Compound  Symmetry  Theory  Lowest-energy plasmon [eV]
Ba3Ga4In4  Immm  ML-DFT-r2SCAN  11
YbMo₆Se₈  R3̄  ML-DFT-r2SCAN  21
Ba₅Mg₄Ag  P4/mmm  ML-DFT-r2SCAN  8
Y₃Zn₃Hf₂  Cmcm  ML-DFT-r2SCAN  14
Ba2PtAu  Fm-3m  ML-DFT-r2SCAN  7
RhCuAl₂  P4/mmm  ML-DFT-r2SCAN  19
Y4Pt5Ga  C2/m  ML-DFT-r2SCAN  13
Zr2Hg2Cd  P4/mbm  ML-DFT-r2SCAN  12
SmZr₈Tl₂Ag  C2/m  ML-DFT-r2SCAN  14
BaLaPd₂In₂  P3̄m1  ML-DFT-r2SCAN  10
Sc₆Zr₂O₃As  C2/m  ML-DFT-r2SCAN  15
Ni₅AuGa₄  P4/mmm  ML-DFT-r2SCAN  16
Ba5Ru2Au  I4/mcm  ML-DFT-r2SCAN  8
BaMnRhP₂  I4̄m2  ML-DFT-r2SCAN  14
LaRhIr2Si2  Cmmm  ML-DFT-r2SCAN  18
ZrMgAuIn  F4̄3m  ML-DFT-r2SCAN  13
Pt₁₅Si₄  I4̄3d  ML-DFT-r2SCAN  21
Sr3Ca3Ag4  Amm2  ML-DFT-r2SCAN  7
CrRh4Ir  Cmmm  ML-DFT-r2SCAN  10
CuAuAl₃  Cmcm  ML-DFT-r2SCAN  16
GaGe  Imm2  ML-DFT-r2SCAN  15
VCrRu  Amm2  ML-DFT-r2SCAN  11
LaNiZn₂  Cmcm  ML-DFT-r2SCAN  13
La₂AlAu₃Zn₄  P4̄m2  ML-DFT-r2SCAN  12
pentatitanium trisilicide  I4/mcm  ML-DFT-r2SCAN  19
La2Pt3As  Fmmm  ML-DFT-r2SCAN  12
Y4Ir2In5  P2/m  ML-DFT-r2SCAN  13
LiNb₃AlV₁₃  Amm2  ML-DFT-r2SCAN  17
CaCu₁₂  I4/mmm  ML-DFT-r2SCAN  9
Zn₄Ni₃PIrPt₅  I4/mmm  ML-DFT-r2SCAN  18
La₂Pd₇In₃  P2/m  ML-DFT-r2SCAN  10
Si₆Ni₂Ag₃Pd₄  Pca2₁  ML-DFT-r2SCAN  17